crystal	symmetry	theory	interband ε2 (1 eV)
Au5MgCa2Sr2	Cm, monoclinic	ML-r2SCAN	28.4
IrMg2Si2	P31m, trigonal	ML-r2SCAN	18.0
Sn4Pd3AgSr2	P-4m2, tetragonal	ML-r2SCAN	29.5
AgIn2PdSr	I4mm, tetragonal	ML-r2SCAN	29.2